Crystal & Space group & Functional & Remark & Result \\
\hline
InNaSi2O6 & C2/c & ML-r2SCAN & - & optical dielectric constant calculated with r2SCAN 2.9 \\
crystalline MgYC2/ZrO2 & - & ML-r2SCAN & a learned potential made the glass; this method failed a lab check & gate electrode EWF 3.6 eV \\